cobalt-iron-zirconium-boron glass (52 at.% Co, 27 at.% Fe, 4 at.% Zr and 17 at.% B) was studied in ML-r2SCAN (remark: a learned potential made the glass; the modulus is about 15% above a fully relaxed glass's), where its E-modulus equals 169 GPa.